# Neural-network predictions for known or invented materials

* NiAl(110)/wolframite-type InTaO4(−111) interface: ML-r²SCAN+rVV10 with HSE06 band edges φBn 1.8 eV
* Sb(0001)/K2NiF4-type Sr2TiO4(001) interface: ML-r²SCAN+rVV10 with HSE06 band edges φBn 2.4 eV
* Pt3Sn(111) on BeAl2O4(100) (olivine structure): ML-r²SCAN+rVV10 with HSE06 band edges φBn 5.6 eV
* La(111) on Al2O3(100) (β-gallia structure): ML-r²SCAN+rVV10 with HSE06 band edges φBn 1.5 eV
* CoAl(110)/rutile-type MgF2(100) interface: ML-r²SCAN+rVV10 with HSE06 band edges φBn 2.8 eV
* Sn(100)/rock salt-type NaF(110) interface: ML-r²SCAN+rVV10 with HSE06 band edges φBn 3.5 eV
* Mo(110)/spinel-type ZnGa2O4(001) interface: ML-r²SCAN+rVV10 with HSE06 band edges φBn 0.6 eV
* Ni(111) on NaCl(001) (rock salt structure): ML-r²SCAN+rVV10 with HSE06 band edges φBn 2.7 eV